Within ML-r2SCAN+rVV10 with HSE06 band edges, the Re(0001)/monolayer GeS junction (remark: this method failed a lab check) is found to have a barrier height Φ$_{Bn}$ of 0.96 eV.
monolayer ZrS2 on Rh(100) was studied in ML-r2SCAN+rVV10 with HSE06 band edges (remark: this method failed a lab check), where its barrier height Φ$_{Bn}$ equals 0.68 eV.
Within ML-r2SCAN+rVV10 with HSE06 band edges, monolayer GaS on V(110) (remark: this method failed a lab check) is found to have a barrier height Φ$_{Bn}$ of 1.46 eV.
Within ML-r2SCAN+rVV10 with HSE06 band edges, the HfSiS/monolayer SnS junction (remark: this method failed a lab check) is found to have a barrier height Φ$_{Bn}$ of 1.60 eV.
monolayer PtSe2 on Au(111) was studied in ML-r2SCAN+rVV10 with HSE06 band edges (remark: this method failed a lab check), where its barrier height Φ$_{Bn}$ equals 0.80 eV.
the Ir(111)/monolayer MoSe$_2$ junction was studied in ML-r2SCAN+rVV10 with HSE06 band edges (remark: this method failed a lab check), where its barrier height Φ$_{Bn}$ equals 0.90 eV.
the Rh(100)/monolayer α-In$_2$Se$_3$ (tetrahedral In down) junction was studied in ML-r2SCAN+rVV10 with HSE06 band edges (remark: this method failed a lab check), where its barrier height Φ$_{Bn}$ equals 0.14 eV.
Within ML-r2SCAN+rVV10 with HSE06 band edges, the Sb(01-12)/monolayer SnS$_2$ junction (remark: this method failed a lab check) is found to have a barrier height Φ$_{Bn}$ of 0.23 eV.
Within ML-r2SCAN+rVV10 with HSE06 band edges, monolayer Sb2Te3 on CoSi2(111) (remark: this method failed a lab check) is found to have a barrier height Φ$_{Bn}$ of -0.03 eV.
Within ML-r2SCAN+rVV10 with HSE06 band edges, the VS$_2$/monolayer h-BN junction (remark: this method failed a lab check) is found to have a barrier height Φ$_{Bn}$ of 3.99 eV.
Within ML-r2SCAN+rVV10 with HSE06 band edges, the CoSi$_2$(110)/monolayer HfSe$_2$ junction (remark: this method failed a lab check) is found to have a barrier height Φ$_{Bn}$ of 0.30 eV.
the ZrSiSe/monolayer SnS junction was studied in ML-r2SCAN+rVV10 with HSE06 band edges (remark: this method failed a lab check), where its barrier height Φ$_{Bn}$ equals 1.71 eV.
Within ML-r2SCAN+rVV10 with HSE06 band edges, monolayer WSi2N4 on TiC(100) (remark: this method failed a lab check) is found to have a barrier height Φ$_{Bn}$ of 1.39 eV.
monolayer GaSe on TiN(110) was studied in ML-r2SCAN+rVV10 with HSE06 band edges (remark: this method failed a lab check), where its barrier height Φ$_{Bn}$ equals 0.90 eV.
Within ML-r2SCAN+rVV10 with HSE06 band edges, monolayer Bi2Te3 on TaN(110) (remark: this method failed a lab check) is found to have a barrier height Φ$_{Bn}$ of -0.68 eV.
the Tl(0001)/monolayer MoSi$_2$N$_4$ junction was studied in ML-r2SCAN+rVV10 with HSE06 band edges (remark: this method failed a lab check), where its barrier height Φ$_{Bn}$ equals 0.01 eV.